Estimates for ideal, clean interfaces

According to ML-predicted r2SCAN+rVV10, ZrSiS(001) [P4/nmm] with a PdCu3(100) [Pm-3m] overlayer has an ideal work of separation of 1.6 J m-2.